Surrogate-model predictions

We ran ML-r2SCAN+rVV10 on P4/mbm Nb3Si2(111) on I-43m Pd16S7(110) and found that its ideal work of separation is 3.7 J m-2. When RhTe (101̄0) (P6₃/mmc) on IrO₂ (100) (P4₂/mnm) is calculated with ML-r2SCAN+rVV10, the ideal work of separation is 0.95 J m-2. When Nb₄O₅ (201) (P4₂/nmc) on Co₂MnSi (111) (Fm3̄m) is calculated with ML-r2SCAN+rVV10, the ideal work of separation is 2.91 J m-2. We ran ML-r2SCAN+rVV10 on TbMg (100) (Pm3̄m) on SiO₂ (101) (P4₃2₁2) (remark: this method failed a lab check: work of separation) and found that its ideal work of separation is 3.16 J m-2. We ran ML-r2SCAN+rVV10 on TiAl (110) (P4/mmm) on Cu₂CdSnTe₄ (103) (I4̄2m) (remark: this method failed a lab check: work of separation) and found that its ideal work of separation is 1.81 J m-2. When WC (101̄1) (P6̄m2) on SrF₂ (111) (Fm3̄m) is calculated with ML-r2SCAN+rVV10 (remark: this method failed a lab check: work of separation), the ideal work of separation is 0.78 J m-2. When Sc₂Si₂O₇ (010) (C2/m) on GeSe (100) (Pnma) is calculated with ML-r2SCAN+rVV10, the ideal work of separation is 0.55 J m-2. When Sr₃SnO (100) (Pm3̄m) on SrCaSi (001) (Pnma) is calculated with ML-r2SCAN+rVV10 (remark: this method failed a lab check: work of separation), the ideal work of separation is 1.04 J m-2. When Pt (110) (Fm3̄m) on ZnO₂H₂ (001) (P2₁2₁2₁) is calculated with ML-r2SCAN+rVV10 (remark: this method failed a lab check: work of separation), the ideal work of separation is 1.35 J m-2. When Ta₃B₂ (110) (P4/mbm) on YBO₃ (100) (Cmcm) is calculated with ML-r2SCAN+rVV10 (remark: this method failed a lab check: work of separation), the ideal work of separation is 1.82 J m-2. When YIr₂ (110) (Fd3̄m) on AlInAs₂ (100) (P4̄m2) [zincblende (110)] is calculated with ML-r2SCAN+rVV10 (remark: this method failed a lab check: work of separation), the ideal work of separation is 2.63 J m-2. When MgB₂ (0001) (P6/mmm) on CrB₄ (001) (Pnnm) is calculated with ML-r2SCAN+rVV10, the ideal work of separation is 4.87 J m-2.